Formula; Symmetry; System; Theory; Remark; Result
Mg2Al2O5; R3m; -; ML-HSE06; -; predicted E_gap 5.42 eV
Pb₈MgCa₃Ra₁₂O₂₄; P6̄m2; -; ML-r2SCAN; -; r2SCAN-calculated ε_inf 4.68
TiSn(BO3)2; R-3; (0001) surface; ML-r2SCAN; -; H adsorption energy (r2SCAN) 0.66 eV
bcc quicksilver; -; dilute Cu dopant; ML-r2SCAN; -; solution energy relative to the elemental solute 0.71 eV
Cu2C; Amm2; -; ML-r2SCAN; -; heat of formation 0.26 eV atom⁻¹
Sn₂CdMgAs₄; I4̄; europium substituting for tin, in the growth regime where the defect forms most readily; ML-r²SCAN+rVV10 with HSE06 band edges; further charges may be stable; formation energy with the Fermi level at midgap 2.38 eV
Ag₄Sc₅La; P4/mmm; -; ML-r2SCAN; -; plasma frequency ωp 3.83 eV
Fm-3m ErSb(100) on I-42d ZnSnSb2(100); -; -; ML-r²SCAN+rVV10 with HSE06 band edges; "this method failed a lab check; 4f levels left out"; n-SBH 0.39 eV
Ba₃Sn₂Ge₂PbS₁₂; R3m; -; ML-r2SCAN; -; r2SCAN-calculated ε_inf 6.01
HgRb₆Se₄ (101̄0) surface; P6₃mc; from the bulk band edges; ML-HSE06; -; IP 3.25 eV
OsZr₅Te₃; Pnma; neutral vacant tellurium site, Te-rich limit; ML-r2SCAN; -; defect formation enthalpy ΔHf 3.47 eV
Cd(0001) on ThO2(111) (fluorite structure); -; -; ML-r²SCAN+rVV10 with HSE06 band edges; -; n-SBH 2.37 eV
C12H14BrZnN2; P-1; -; ML-r²SCAN+rVV10; -; predicted E_gap 2.71 eV
InP/MgSe heterojunction grown on In₀.₅₆₂₅Ga₀.₄₃₇₅P(001); -; -; ML-HSE06 + spin-orbit coupling; this method failed a lab check; valence band offset (first layer relative to the second layer) 1.38 eV
NaTbP₂O₇·2H₂O; P2₁/c; -; ML-r2SCAN; -; effective mass of holes 14.7 m0
AcBr2F; R3m; -; ML-r²SCAN+rVV10; -; predicted E_gap 4.83 eV